Machine-learning estimates, not calculations

Within surrogate r2SCAN+rVV10, the P6$_3$/mmc InGaO$_3$ (11$\bar{2}$0)/Pbcn BiVO$_4$ (010) interface is found to have a W$_{sep}$ of 0.68 J/m².